LuCo2 [Fd-3m] by ML-r²SCAN => degree of transport spin polarisation 38 %
Na₅EuNiIr₅O₁₈ [P312] by ML-r²SCAN => degree of transport spin polarisation 8 %
Ba₃Fe₂GeO₉ [P3̄m1] by ML-r2SCAN+U => degree of transport spin polarisation 89 %
ScNiP [P21/m] by ML-r²SCAN => degree of transport spin polarisation 12 %
V₅Fe₃Co₂As₅ [C222₁] by ML-r²SCAN => degree of transport spin polarisation 4 %
Zr₆NiGa [I4/mmm] by ML-r²SCAN => degree of transport spin polarisation 0 %
TaCuGeRu [P3m1] by ML-r²SCAN => degree of transport spin polarisation 11 %
Mn6VP3 [Fm-3m] by ML-r²SCAN => degree of transport spin polarisation 6 %
Hf₂Al₉Ni₄Pt₉ [Pm] by ML-r²SCAN => degree of transport spin polarisation 7 %
CePt₂In₂ [P4/nmm] by ML-r²SCAN => degree of transport spin polarisation -16 %
Ni₃GeS₅ [P2₁/c] by ML-r2SCAN+rVV10 => degree of transport spin polarisation 30 %
Ta₄Nb₄Mo₃ [C2/m] by ML-r²SCAN => degree of transport spin polarisation 6 %
MnNi₂Au [P4/mmm] by ML-r²SCAN => degree of transport spin polarisation 59 %
Cu₂RhO₂(SO₄) [C2/c] by ML-r2SCAN+U => degree of transport spin polarisation -99 %
CoCd₂Rh₉ [P4/mmm] by ML-r²SCAN => degree of transport spin polarisation 9 %
Mg₂Ir₃Rh₂ [C2/m] by ML-r²SCAN => degree of transport spin polarisation 8 %
Fe₂AlZn₆ [P6/mmm] by ML-r²SCAN => degree of transport spin polarisation 43 %
NiRh₆Pt [C2/m] by ML-r²SCAN => degree of transport spin polarisation -14 %
La2CuGe2 [C2/m] by ML-r²SCAN => degree of transport spin polarisation 18 %
HfMgMn₄Zn₂ [P4/mmm] by ML-r²SCAN => degree of transport spin polarisation 34 %
CaLa3Co2Pt6 [R-3m] by ML-r²SCAN => degree of transport spin polarisation 12 %
Fe₃NiZr₄ [Pm] by ML-r²SCAN => degree of transport spin polarisation 14 %
MoNbTiMn [P4mm] by ML-r²SCAN => degree of transport spin polarisation 5 %
TiFe₁₄Si [Cmmm] by ML-r²SCAN => degree of transport spin polarisation 46 %